Q: What does ML-DFT (r2SCAN) give for Zn3PtPd12(100) surface (space group P4/mmm, no. 123)?
A: The surface energy σ is 1.65 J/m2.

Task: estimate the ML-DFT (r2SCAN) result for CuGe3(10-13) surface (space group P-3m1, no. 164).
Answer: surface energy σ 0.86 J/m2

Q: What does ML-DFT (r2SCAN) give for the (01-12) surface of LiFe6Ga4 (space group R-3m)?
A: The surface energy σ is 1.59 J/m2.

Q: What does ML-r2SCAN+U+rVV10 give for WSrO4(120) surface (space group P2/c, no. 13)?
A: The surface energy σ is 0.75 J/m2.